# ML estimates for materials that may not exist

BaAg2Zn2 (I4/mmm, no. 139) was studied in ML-r²SCAN, where its interband ε_2 at 5 eV equals 3.72.
YbBe13 (Fm-3c) was studied in ML-r²SCAN, where its interband ε_2 at 5 eV equals 9.9.
Within ML-r²SCAN, V3Rh2Pt3 (Cm, no. 8) is found to have an interband ε_2 at 5 eV of 8.20.
Y6Ag5Ga (Cmmm, no. 65) was studied in ML-r²SCAN, where its interband ε_2 at 5 eV equals 5.57.